Surrogate-model predictions

Crystal & System & Method & Pairing energy (positive if bound) for Ga_As (q = +1) + Na_Ga (q = -1) → (Ga_As-Na_Ga) (q = 0) [eV] \\
\hline
gallium monoarsenide & sodium–gallium defect pair (Na_Ga–Ga_As) & estimated HSE06 & 1.37 \\